Surrogate-model predictions

Crystal, Theory, Remark, Work of separation [J m⁻²]
film of tetragonal YB₄(001) on tetragonal Ca₂ZnN₂(001), ML-estimated r²SCAN+rVV10, this method failed a lab check: work of separation, 3.5
Fd-3m LiGa(111) on F-43m BN(111)B, ML-estimated r²SCAN+rVV10, this method failed a lab check: work of separation, 2.1
film of cubic ZrC(100) on fcc Pd(111), ML-estimated r²SCAN+rVV10, -, 3.2
Pm-3m ZrRh3(111) on Cmc21 Ca3Ti2O7(110), ML-estimated r²SCAN+rVV10, this method failed a lab check: work of separation, 1.7
film of cubic La(100) on hexagonal ZnS(101̄0), ML-estimated r²SCAN+rVV10, this method failed a lab check: work of separation, 2
film of orthorhombic SiSe₂(010) on cubic SrZrO₃(100), ML-estimated r²SCAN+rVV10, -, 0.4
Fd-3m LiGa(100) on R-3c Zr3O(11-23), ML-estimated r²SCAN+rVV10, -, 2.6
film of orthorhombic Cu₂SnTe₃(010) on tetragonal CuGaSe₂(101), ML-estimated r²SCAN+rVV10, this method failed a lab check: work of separation, 0.6
film of body-centered tetragonal In(001) on cubic Nb₃Sn(100), ML-estimated r²SCAN+rVV10, -, 2.6
film of tetragonal Cr₅B₃(001) on tetragonal Si₃Ge(110) [diamond structure (100)], ML-estimated r²SCAN+rVV10, this method failed a lab check: work of separation, 4.6
film of cubic TiN(100) on cubic NaBr(100), ML-estimated r²SCAN+rVV10, this method failed a lab check: work of separation, 0.4
Fm-3m YB12(110) on I4/mmm CsAuCl3(112), ML-estimated r²SCAN+rVV10, this method failed a lab check: work of separation, 1.3
film of rhombohedral Ga₂O₃(011̄2) on pyrochlore Gd₂Ti₂O₇(100), ML-estimated r²SCAN+rVV10, -, 1.5
film of rock-salt PaAs(100) on fcc Rh(111), ML-estimated r²SCAN+rVV10, -, 4.4
film of hexagonal TaSi₂(0001) on hexagonal Co(101̄0), ML-estimated r²SCAN+rVV10, -, 5.3
film of rhombohedral ZnCO₃(101̄4) on chalcopyrite CuBS₂(110), ML-estimated r²SCAN+rVV10, -, 0.6
film of L12 ThRh₃(100) on orthorhombic Sr₃P₄(100), ML-estimated r²SCAN+rVV10, this method failed a lab check: work of separation, 4.3
Fm-3m Cu(100) on Fd-3m LaMg2(100), ML-estimated r²SCAN+rVV10, -, 2.5
film of MoSi2-type TaNi₂(001) on trigonal PtS₂(0001), ML-estimated r²SCAN+rVV10, this method failed a lab check: work of separation, 2.1
Fm-3m Al(111) on Pm-3m YPd3(111), ML-estimated r²SCAN+rVV10, -, 3.4
film of α-Ta(100) on orthorhombic TlAgTe(001), ML-estimated r²SCAN+rVV10, this method failed a lab check: work of separation, 2.2
film of PbFCl-type CaHBr(001) on cubic SrTiO₃(110), ML-estimated r²SCAN+rVV10, -, 0.3
Pm-3m TiIr3(100) on P-62m TaN(10-11), ML-estimated r²SCAN+rVV10, -, 4.4
Rh(001) on NaF(110), ML-estimated r²SCAN+rVV10, this method failed a lab check: a work of adhesion's change between two substrates, 0.7